A fitted model's guesses for known or invented materials (not calculations)

ML-DD-r²SCANH with spin-orbit coupling run on LaPa2NbI2O16 in C2/c, No. 15 finished: estimated E_gap = 4.87 eV
ML-HSE run on RbIn6Ru11IO57 in P-1, No. 2 finished: estimated E_gap = 2.22 eV
ML-HSE run on Cr2Te4O11 in P2_1, No. 4 finished: estimated E_gap = 3.73 eV
ML-HSE run on Ba2ZnB6O12 in P-1 finished: estimated E_gap = 6.39 eV
ML-HSE run on BeK2O2 in I4_1/amd, No. 141 finished: estimated E_gap = 4.55 eV
ML-HSE run on Nd2Ho2HfZrS10 in Pnma, No. 62 (remark: 4f levels left out) finished: estimated E_gap = 1.78 eV
ML-HSE06+D3 run on CsBe2Ga2SbTe4 in P-421m finished: estimated E_gap = 1.27 eV
ML-evGW0 run on Sr3PbTe4 in R-3m, No. 166 finished: estimated E_gap = 2.86 eV
ML-HSE run on Lu7GaTa8O32 in C2, No. 5 finished: estimated E_gap = 5.79 eV
ML-HSE run on HgIn4Ge4Si5As6 in Pmn2_1, No. 31 finished: estimated E_gap = 0.72 eV
ML-HSE run on GaNbO3 in P-1, No. 2 finished: estimated E_gap = 1.05 eV
ML-HSE run on SrAlZrN3 in Cc, No. 9 finished: estimated E_gap = 3.66 eV